At the ML-r²SCAN level, Ca3LaMgTiO9 [P4/mmm] shows a crystal binding energy relative to isolated atoms of 5.7 eV per atom. According to ML-r2SCAN+rVV10, MgGeBi2 [I-42d] has a crystal binding energy relative to isolated atoms of 2.6 eV per atom. At the ML-r²SCAN level, rhombohedral Mn3BiCuTi3Te12 [R3c, no. 161] shows a crystal binding energy relative to isolated atoms of 3.4 eV per atom. At the ML-r2SCAN+rVV10 level, rhombohedral LiNi2Bi7Sb2 [R3m, no. 160] shows a crystal binding energy relative to isolated atoms of 3.0 eV per atom. According to ML-r²SCAN, tetragonal Hf2RuCr [P4/mmm, no. 123] has a crystal binding energy relative to isolated atoms of 6.1 eV per atom. According to ML-r²SCAN, orthorhombic Ir5Pb3 [Pmmn, no. 59] has a crystal binding energy relative to isolated atoms of 5.2 eV per atom. According to ML-r²SCAN, tetragonal BaRhPd2B [P4/mmm, no. 123] has a crystal binding energy relative to isolated atoms of 4.8 eV per atom. At the ML-r²SCAN level, orthorhombic ZnBeTe2 [Pmn21, no. 31] shows a crystal binding energy relative to isolated atoms of 3.0 eV per atom. At the ML-r²SCAN level, tetragonal Zr2RuAl [P4/mmm, no. 123] shows a crystal binding energy relative to isolated atoms of 5.8 eV per atom. According to ML-r²SCAN, BaSr2Re2O9 [R-3m] has a crystal binding energy relative to isolated atoms of 5.9 eV per atom. At the ML-r²SCAN level, tetragonal Sr4IrAu [P4/mmm, no. 123] shows a crystal binding energy relative to isolated atoms of 3.4 eV per atom. According to ML-r²SCAN, OSn7 [P4/mmm] has a crystal binding energy relative to isolated atoms of 3.3 eV per atom.